All values below are estimates from a machine-learned model of what the named method would give, not calculations or measurements. Some random noise has been added.

The ML-predicted r2SCAN value of the relaxed work of adhesion for the interface between Co(0001) and tetragonal zirconia-type ZrO2(101) containing N impurities at 4.4e14 cm⁻² (remark: not checked against measurements) is 1.3 J/m2.
Q: What is the ML-predicted HSE06 defect binding energy (pair and separate parts all uncharged, positive means bound) for the 1NN complex of an interstitial N atom with F occupying one O site in cuprite Cu2O? A: 3.7 eV.
Going by ML-predicted r2SCAN, the bulk-to-interface segregation energy for Ag at an interstitial site placed at the GdSi-on-SiGe(110) interface (remark: an idealized interface) should be -3.16 eV.
At the ML-predicted HSE06 level, the defect-pair binding energy for a defect pair in Si (Fd-3m) with the Na_i defect next to Ta at an interstitial site (remark: all defects neutral) is about 1.19 eV.
